Estimated by a model fitted to DFT

[estimated DFT-HSE06] β-Si3N4 (P63/m), Sn on Si's site next to a vacancy of N (remark: shallow levels aren't counted): (0/1-) charge transition level above the VBM = 2.73 eV
[ML-estimated DFT-HSE06] β-Ga2O3 (C2/m, no. 12), vanadium interstitial neighboring a vacancy on the Ga sublattice (remark: shallow levels aren't counted): (0/1-) charge transition level above the VBM = 2.7 eV